# Predictions of a model fitted to DFT

When the PuSr₂O₅(100) surface (C2/c, monoclinic) is calculated with ML-r2SCAN+U, the predicted Eg(surface) is 1.2 eV.